Q: What does ML-r²SCAN give for orthorhombic Gd7AsS5 in Cmcm?
A: The D(EF) is 0.417 per eV per atom.

Q: What does ML-r²SCAN give for rhombohedral Ti4Ge3Sr in R-3m?
A: The VLT (10 nm film) is 27.1 %.

Task: estimate the ML-r²SCAN+rVV10 shifted to the HSE06 gap result for orthorhombic BaLaLiO3 in Pnma.
Answer: optical absorption coefficient for vertical transitions at a wavelength of 589 nm 0.0 per μm

Task: estimate the ML-r²SCAN+rVV10 with HSE06 band edges result for a film of monoclinic BiVO4(11-1) on CuSbS2(001).
Answer: conduction band lineup (BiVO4 measured from CuSbS2) 0.04 eV

Task: estimate the ML-r²SCAN result for monoclinic Ba3Ag4Zn2 in C2/m.
Answer: atomization energy per atom 2.50 eV atom⁻¹

Q: What does ML-r²SCAN give for tetragonal LaPd2SnTe in P4/nmm?
A: The imaginary part of the interband dielectric function at 0.75 eV is 27.9.

Task: estimate the ML-r²SCAN result for CeAg2La2 in I4/mmm.
Answer: λ × ρ0 16.5 ×10⁻¹⁶ Ω m²

Task: estimate the ML-r²SCAN result for triclinic NaFe2HgO6 in P1.
Answer: energy gain of the FM state over the most stable alternative spin configuration -102 meV per magnetic atom

Task: estimate the ML-r²SCAN result for orthorhombic CoNiIr in Imm2.
Answer: zero-point energy (ZPE) 32.9 meV/atom

Q: What does ML-r²SCAN shifted to the HSE06 gap give for monoclinic Ca3BiGaO6 in P2_1/c?
A: The long-wavelength Δn is 0.062.

Task: estimate the ML-r²SCAN result for Ni4CuIn5 in P4/mmm.
Answer: stiffness coefficient c44 67.5 GPa

Task: estimate the ML-r²SCAN+rVV10 with HSE06 band edges result for La replacing Ba (La_Ba) in monoclinic AgBaAs in Pc (remark: further charges may be stable).
Answer: (0/−1) level's depth below the conduction band minimum 0.01 eV

Task: estimate the ML-r²SCAN result for a neutral O vacancy defect (Vac_O) in triclinic Sr2Pt7O18 in P-1 (O-rich).
Answer: change in total magnetization 0.00 Bohr magnetons

Q: What does ML-r²SCAN give for PtSbTe3 in R-3m?
A: The mean imaginary part of the interband dielectric function from 800 to 2500 nm is 34.3.

Q: What does ML-r²SCAN+rVV10 shifted to the HSE06 gap give for Cs5AuBr4 in I4/mmm?
A: The limiting efficiency of a 0.5-micrometre-thick solar cell based on the direct absorption spectrum is 0.9 %.

Task: estimate the ML-r²SCAN result for orthorhombic BaSrV2O7 in Pnma.
Answer: infrared intensity IIR of the strongest IR-active phonon 1688 km/mol

Q: What does ML-r²SCAN give for K3Ga3I4Br8 in R3?
A: The D_calc is 3.53 g/cm^3.

Task: estimate the ML-r²SCAN result for TiAl8Re2O21 in Cm.
Answer: Debye temperature from the mean phonon frequency 889 K

Q: What does ML-r²SCAN give for monoclinic Rb3InBr6 in P2_1/c?
A: The Debye temperature from the mean phonon frequency is 164 K.

Q: What does ML-r²SCAN give for hexagonal Sc3In6Cu2Pt4 in P-6m2?
A: The cohesive energy with SOC is 4.23 eV atom⁻¹.

Q: What does ML-r²SCAN give for Al3In3Fe8Sn4Pd12 in P4/mmm?
A: The magnetic moment is 0.123 μB/atom.

Q: What does ML-r²SCAN give for monoclinic Ag2Si3O8 in C2/m?
A: The average sound speed v_avg is 3.84 km/s.

Q: What does ML-r²SCAN+U give for trigonal ErMoF6 in P312?
A: The B/G ratio is 1.82.

Q: What does ML-r²SCAN+rVV10 give for orthorhombic Cu(BrO3)(OH) in Pnma?
A: The predicted band gap with SOC is 1.18 eV.